These calculated values have been blurred a little, so none is exact

[approximate HSE06] monoclinic HfO2 (space group P21/c), Ti_Hf-N_i complex (remark: Ti_Hf–N_i can rearrange into a lower defect; N_i can rearrange into a lower defect): charge-conserving binding energy for Ti_Hf(0) + N_i(+2) → Ti_Hf–N_i(+2) = 0.52 eV